Properties predicted by machine learning for possibly hypothetical materials (not simulated directly):

Compound & Symmetry & Case & Method & Remark & Result \\
\hline
I impurity in Cu at T = 450 K & - & - & ML-r²SCAN & - & free energy of grain boundary segregation -1.3 eV \\
MnP (manganese phosphide) & P4$_{2}$/mmc, #131 & - & ML-r²SCAN & - & bulk modulus K 85 GPa \\
As$_{0.4}$S$_{0.22}$Se$_{0.2}$Ge$_{0.18}$ glass & - & - & ML-r²SCAN+rVV10 & a learned potential made the glass & density 4.0 g/cm^3 \\
lithium antimonide Li$_{7}$Sb & P2$_{1}$/m, #11 & (100) surface & ML-r²SCAN & - & vacuum work function 2.9 eV \\
lanthanum molybdenum oxide La$_{7}$Mo$_{7}$O$_{30}$ & R$\bar{3}$, #148 & - & ML-r²SCAN+U+rVV10 & without LO-TO splitting & ω$_{max}$(Γ) 862 cm-1 \\
hafnium silicon yttrium oxynitride glass (Hf$_{0.58}$Si$_{0.35}$Y$_{0.07}$O$_{0.922}$N$_{0.695}$) & - & - & ML-r²SCAN+rVV10 & a learned potential made the glass & density 7.3 g/cm^3 \\
1L-SnO/Nb(100) & - & - & ML-r²SCAN+rVV10 with HSE06 band edges & this method failed a lab check & barrier height Φ$_{Bn}$ 1.9 eV \\
Ti(0001) on NaTaO3(120) (orthorhombic perovskite structure) & - & - & ML-r²SCAN+rVV10 & this method failed a lab check & separation work 2.5 J m-2 \\
Mg in Al at 450 K & - & - & ML-r²SCAN & - & free energy of grain boundary segregation -0.3 eV \\
Cs$_{2}$Zr(TeO$_{4}$)$_{2}$·6H$_{2}$O & P2$_{1}$/c, #14 & - & ML-HSE06 & - & predicted E$_{g}$ 5.3 eV \\
monolayer MoSe2 on TiTe2 & - & - & ML-r²SCAN+rVV10 with HSE06 band edges & this method failed a lab check & barrier height Φ$_{Bn}$ 1.1 eV \\
Fdd2 Au$_{2}$O$_{3}$(110)/Fm$\bar{3}$m Ba$_{2}$MgWO$_{6}$(100) heterojunction & - & - & ML-r²SCAN+rVV10 with HSE06 band edges & - & valence-band offset (Au$_{2}$O$_{3}$ minus Ba$_{2}$MgWO$_{6}$) 0.7 eV \\
ZnSiO$_{3}$ (zinc metasilicate) & C2/c, #15 & Al substituting for Zn, at the chemical potential limit most favorable to the defect & ML-r²SCAN with HSE06 band edges & further charges may be stable & midgap formation energy -0.4 eV \\
La3Pd8Cu & P-42m & - & ML-r²SCAN & - & plasma frequency 2.9 eV \\
cesium tantalum molybdenum oxide CsTaMoO$_{6}$ & P4$_{1}$22, #91 & - & ML-r²SCAN & - & heat of formation -2.6 eV per atom \\
yttrium tungsten oxide YWO$_{4}$ & Pbcm, #57 & - & ML-r²SCAN & - & heat of formation -2.9 eV per atom \\